Estimated by a model fitted to DFT

{"formula": "wurtzite AlN", "sg": "P63mc", "case": "Nb in place of one Al atom next to substitutional S on the N sublattice", "xc": "ML-HSE06", "remark": "shallow levels aren't counted", "+1/0 ionization level above the VBM [eV]": 4.63}
{"formula": "monoclinic ZrO2", "sg": "P21/c", "case": "first-neighbour pair formed by P at a site normally held by Zr and In substituting for Zr", "xc": "surrogate HSE06", "remark": "shallow levels aren't counted", "position of the +1/0 level above the VBM [eV]": 0.72}
{"formula": "hexagonal La2O3", "case": "carbon replacing an oxygen atom paired with an extra, interstitial oxygen atom", "xc": "surrogate HSE06", "remark": "shallow levels aren't counted", "transition level above valence band (+4/+2) [eV]": 2.69}
{"formula": "4H-SiC", "case": "Bi_Si-In_C pair", "xc": "ML-predicted HSE06", "remark": "shallow levels aren't counted", "energy of the +2/+1 transition above the valence band top [eV]": 0.58}
{"formula": "corundum (Al2O3)", "case": "extra Cu atom between lattice sites adjacent to the F-on-O substitution", "xc": "estimated HSE06", "remark": "shallow levels aren't counted", "+2/0 ionization level above the VBM [eV]": 6.23}
{"formula": "wurtzite GaN", "case": "P_N-Si_N complex", "xc": "estimated HSE06", "remark": "shallow levels aren't counted", "thermodynamic +2/+1 level above the valence band [eV]": 0.64}
{"formula": "alpha-quartz SiO2", "case": "P substituting for Si directly beside the Cu_Si substitutional defect", "xc": "surrogate HSE06", "remark": "shallow levels aren't counted", "-1/-2 thermodynamic level (from VBM) [eV]": 4.24}
{"formula": "HfO2", "sg": "Pca21", "case": "Cd on Hf's site next to interstitial C", "xc": "ML-HSE06", "remark": "shallow levels aren't counted", "+2/-2 ionization level above the VBM [eV]": 3.63}